Output of a DFT surrogate

ML-RPBE run on CaSnSb2 in I-42d, (100) surface finished: CO adsorption energy (RPBE) = -0.17 eV
an ML model of the study of adsorption in HSE06+D4 (starting from r²SCAN's structures) run on Ti3PtN in Cmcm, (010) surface finished: ΔE_ads of O (HSE06-D4) = -2.87 eV
ML-RPBE run on MgV3CoMoO9 in Pm, (120) surface finished: DFT (RPBE) adsorption energy for H* = -0.31 eV
ML-RPBE run on cubic Co1 In1 Ru1 Sc1(111) surface in F-43m finished: DFT (RPBE) adsorption energy for H* = -0.83 eV
an ML model of the study of adsorption in HSE06 (starting from r²SCAN's structures) run on Ca3Sn2Te4 in R-3m, (0001) surface finished: ΔE_ads(H2O) at the HSE06 level = -0.36 eV
ML-RPBE run on ZrNi5 in P6/mmm, (10-10) surface finished: DFT (RPBE) adsorption energy for O* = -1.93 eV
ML-r²SCAN run on orthorhombic copper iron selenide(010) surface in Ibam finished: F adsorption energy (r2SCAN) = 0.81 eV
an ML model of the study of adsorption in HSE06+D4 (starting from r²SCAN's structures) run on Na2Zr7N10 in C2/m, (101) surface finished: ΔE_ads of S (HSE06-D4) = -1.06 eV